Estimated by a model fitted to DFT

Formula; Method; Remark; Interfacial work of separation [J/m2]
Cr3C(001)/TaC(100); ML-predicted r2SCAN+rVV10; -; 4.22
TiSe2(0001)/K2Se(111); ML-predicted r2SCAN+rVV10; this method failed a lab check: work of separation; 0.31
I4/m Nb5Te4(100) on P4/mbm KAlF4(001); ML-predicted r2SCAN+rVV10; this method failed a lab check: work of separation; 0.08
Nb6C5(110)/Ra(110); ML-predicted r2SCAN+rVV10; -; 1.59
R-3 Ba2BiSbO6(11-20) on F-43m InP(100); ML-predicted r2SCAN+rVV10; -; 0.72
P63/mmc Nb2GaC(10-10) on R-3m Y2C(0001); ML-predicted r2SCAN+rVV10; -; 1.82
Pnma SrNbO3(100) on Fm-3m TbAs(100); ML-predicted r2SCAN+rVV10; -; 1.7
Pm-3m SrTl(100) on P-3m1 Pr2O2Se(01-11); ML-predicted r2SCAN+rVV10; this method failed a lab check: work of separation; 0.91